# Learned estimates of DFT results for possibly hypothetical materials (not first-principles results)

According to ML-r²SCAN+rVV10, monolayer WSi2N4 on TaC(100) has a W_ad (unrelaxed) of 0.44 J/m².

According to ML-r²SCAN+rVV10, the RhTe₂/single-layer GaTe contact has a W_ad (unrelaxed) of 0.28 J/m².

According to ML-r²SCAN+rVV10, the Ta(100)/single-layer ZrS₃ contact has a W_ad (unrelaxed) of 6.49 J/m².

At the ML-r²SCAN+rVV10 level, the graphite/single-layer GaS contact shows a W_ad (unrelaxed) of 0.28 J/m².

At the ML-r²SCAN+rVV10 level, the PtTe₂/single-layer MoS₂ contact shows a W_ad (unrelaxed) of 0.28 J/m².

At the ML-r²SCAN+rVV10 level, monolayer Sb2Te3 on Os(0001) shows a W_ad (unrelaxed) of 2.02 J/m².

According to ML-r²SCAN+rVV10, the 1T-TaSe₂/single-layer PbI₂ contact has a W_ad (unrelaxed) of 0.21 J/m².

According to ML-r²SCAN+rVV10, the NiSi₂(111)/single-layer SnSe₂ contact has a W_ad (unrelaxed) of 0.91 J/m².

According to ML-r²SCAN+rVV10, the TiN(100)/single-layer BiOCl contact has a W_ad (unrelaxed) of 0.55 J/m².

According to ML-r²SCAN+rVV10, the Td-WTe₂/single-layer Bi₂Te₃ contact has a W_ad (unrelaxed) of 0.25 J/m².

At the ML-r²SCAN+rVV10 level, monolayer MoSSe (Se side down) on TaC(100) shows a W_ad (unrelaxed) of 0.64 J/m².

At the ML-r²SCAN+rVV10 level, monolayer MoSe2 on Hf(10-10) shows a W_ad (unrelaxed) of 2.33 J/m².

According to ML-r²SCAN+rVV10, the Au(100)/single-layer PtS₂ contact has a W_ad (unrelaxed) of 0.85 J/m².

At the ML-r²SCAN+rVV10 level, the TaSe₂/single-layer SnO contact shows a W_ad (unrelaxed) of 0.25 J/m².

At the ML-r²SCAN+rVV10 level, the Hf(0001)/single-layer WSSe (S side down) contact shows a W_ad (unrelaxed) of 2.71 J/m².

According to ML-r²SCAN+rVV10, the PdBi₂/single-layer BiOCl contact has a W_ad (unrelaxed) of 0.27 J/m².

According to ML-r²SCAN+rVV10, the IrO₂(110)/single-layer GaSe contact has a W_ad (unrelaxed) of 0.42 J/m².

At the ML-r²SCAN+rVV10 level, the ZrSiS/single-layer MoSi₂N₄ contact shows a W_ad (unrelaxed) of 0.32 J/m².

At the ML-r²SCAN+rVV10 level, monolayer BiOCl on Au(111) shows a W_ad (unrelaxed) of 0.38 J/m².

According to ML-r²SCAN+rVV10, the Ag(110)/single-layer Sb₂Te₃ contact has a W_ad (unrelaxed) of 0.87 J/m².

At the ML-r²SCAN+rVV10 level, monolayer HfS2 on PtTe shows a W_ad (unrelaxed) of 0.28 J/m².

According to ML-r²SCAN+rVV10, the RuAl(110)/single-layer PtSe₂ contact has a W_ad (unrelaxed) of 1.81 J/m².

According to ML-r²SCAN+rVV10, the Sb(011̄2)/single-layer α-In₂Se₃ (tetrahedral In down) contact has a W_ad (unrelaxed) of 0.28 J/m².

At the ML-r²SCAN+rVV10 level, monolayer MoS2 on Co(10-10) shows a W_ad (unrelaxed) of 1.35 J/m².

At the ML-r²SCAN+rVV10 level, the In(001)/single-layer MoTe₂ contact shows a W_ad (unrelaxed) of 0.41 J/m².

According to ML-r²SCAN+rVV10, monolayer BiOCl on Rh(110) has a W_ad (unrelaxed) of 0.87 J/m².

At the ML-r²SCAN+rVV10 level, monolayer GaS on Ir(111) shows a W_ad (unrelaxed) of 0.90 J/m².

According to ML-r²SCAN+rVV10, the VN(100)/single-layer SnS contact has a W_ad (unrelaxed) of 0.66 J/m².

At the ML-r²SCAN+rVV10 level, monolayer PtS2 on Hf(0001) shows a W_ad (unrelaxed) of 4.92 J/m².

According to ML-r²SCAN+rVV10, the Fe(110)/single-layer GaTe contact has a W_ad (unrelaxed) of 1.20 J/m².

According to ML-r²SCAN+rVV10, the NbSe₂/single-layer HfSe₂ contact has a W_ad (unrelaxed) of 0.26 J/m².

According to ML-r²SCAN+rVV10, the Sn(100)/single-layer ZrS₃ contact has a W_ad (unrelaxed) of 0.36 J/m².